{"compound": "triclinic Rb2CeTeO6", "space_group": "P-1", "method": "ML-DFT (r2SCAN)", "hole effective mass m_h* [mₑ]": 3.6}
{"compound": "Ag2MgSnSe4", "space_group": "I-4", "method": "ML-G0W0 with spin-orbit coupling", "predicted E_gap [eV]": 1.37}
{"compound": "Zr3VZn3FeRh4", "space_group": "F-43m", "method": "ML-DFT (r2SCAN)", "modulus of elasticity in shear [GPa]": 50}
{"compound": "Ge2OF2", "space_group": "Pmn21", "method": "ML-r²SCAN and r²SCAN+rVV10", "clamped-ion dielectric permittivity ε(∞)": 3.55}
{"compound": "AgMg(110) on Ta3N5(011) (pseudobrookite structure)", "method": "ML-r²SCAN+rVV10", "remark": "this method failed a lab check", "work of interfacial separation per unit area [J m-2]": 1.26}
{"compound": "cobalt(10-10)/bismuth oxychloride monolayer contact", "method": "ML-r²SCAN+rVV10 with HSE06 band edges", "remark": "this method failed a lab check", "electron injection barrier [eV]": -0.36}
{"compound": "tetragonal BaSe2", "space_group": "I4/mcm", "system": "W at the Ba position", "method": "ML-r²SCAN+rVV10 with HSE06 band edges", "remark": "further charges may be stable", "(0/-1) CTL above the VBM [eV]": 1.28}
{"compound": "triclinic Ca4TiN4", "space_group": "P-1", "system": "neutral N vacancy, nitrogen chemical potential at its upper limit", "method": "ML-DFT (r2SCAN)", "energy of formation [eV]": 3.49}
{"compound": "monoclinic Sr2NiSb2", "space_group": "C2/m", "method": "ML-DFT (r2SCAN)", "bulk modulus K [GPa]": 45.9}
{"compound": "Eu on 3C-SiC(110)", "method": "ML-r²SCAN with HSE06 band edges", "remark": "this method failed a lab check", "electron injection barrier [eV]": 0.65}
{"compound": "tetragonal RbMg4As3", "space_group": "P4/mmm", "method": "ML-DFT (r2SCAN)", "predicted E_gap [eV]": 1.57}
{"compound": "niobium trialuminide contact on germanium(111)", "method": "ML-r²SCAN with HSE06 band edges", "remark": "this method failed a lab check", "electron injection barrier [eV]": 0.59}